ML-r²SCAN predicts that cubic La2Pd2O7 (lanthanum palladium oxide) (Fd-3m) has a valence-band hole effective mass of 2.5 m0. ML-r²SCAN gives CsYPd3Se2O12 (Cmcm) a valence-band hole effective mass of 4 m0. ML-r²SCAN+rVV10 gives GdIBr2 (C2/m) a valence-band hole effective mass of 1.7 m0. ML-r²SCAN gives monoclinic intermetallic NaRb3Mg2Sn2 (P2_1/m) a valence-band hole effective mass of 1.2 m0. ML-r²SCAN predicts that rhombohedral Bi2ZnPbO6 (bismuth zinc lead oxide) (R3) has a valence-band hole effective mass of 4 m0. ML-r²SCAN predicts that monoclinic CaZn2F6 (calcium zinc fluoride) (C2/m) has a valence-band hole effective mass of 5 m0. ML-r²SCAN predicts that Na3Ca3IO8 (R-3m) has a valence-band hole effective mass of 4 m0. ML-r²SCAN predicts that trigonal AgNbO3 (silver niobium oxide) (P-3) has a valence-band hole effective mass of 4 m0.